Surrogate-model predictions for real and hypothetical materials (not calculations).

ML-r²SCAN run on Mg2ZnIn3P3Pd6 (Pmmm) finished: ρλ figure of merit along the worst transport axis = 30.4 ×10⁻¹⁶ Ω m²
ML-r²SCAN run on Sr3Nb4O12F2 (No. 166) finished: universal elastic anisotropy (AU) = 0.101
ML-r²SCAN run on Sc5TiSb2 (P-4m2) finished: cohesive energy of the solid = 4.38 eV per atom
ML-r²SCAN run on Ca4Br5Pd6 (No. 36) finished: θD = 194 K
ML-r²SCAN run on Sc2Si2Ge2RuPt3 (No. 127) finished: N(EF) = 0.311 per eV per atom
ML-r²SCAN+rVV10 run on Au3SnP4 (P-43m) finished: imaginary part of the interband dielectric function at 3 eV = 13.3
ML-r²SCAN + spin-orbit coupling run on K4Na2Ce3In6Sb12 (C2/m) finished: spin-splitting energy ΔE (CB) = 0.0 meV
ML-r²SCAN+rVV10 run on Ba4SbAsO (No. 107) finished: specific heat capacity at constant volume cV (T = 298 K) = 0.221 J g⁻¹ K⁻¹
ML-DD-r²SCANH with spin-orbit coupling run on CsRbV2O6 (No. 101) finished: DD-r2SCANH minimum direct gap minus fundamental gap = 0.032 eV
ML-r²SCAN run on ScAg8In (P4/m) finished: reflectance at a wavelength of 550 nm = 67.2 %
ML-r²SCAN run on Fe5Ga4Sb2 (No. 12) finished: μ_0M_s = 0.315 T
ML-r²SCAN+rVV10 run on Sc4Bi2NTe (No. 10) finished: elastic constant C66 = 46.7 GPa
ML-r²SCAN run on Fe3CuN (Pm-3m) finished: degree of spin polarization of the current = 3 %
ML-r²SCAN+rVV10 run on Sr2InSbP (No. 11) finished: absorption cross section per unit volume of a small sphere in water from 400 to 700 nm = 11.9 μm²/μm³
ML-r²SCAN run on Al2Zn8Si8Au (R3m) finished: ρλ figure of merit along the worst transport axis = 133 ×10⁻¹⁶ Ω m²
ML-r²SCAN run on CrFe4Hf (No. 12) finished: total magnetic moment per atom = 1.139 μ_B/atom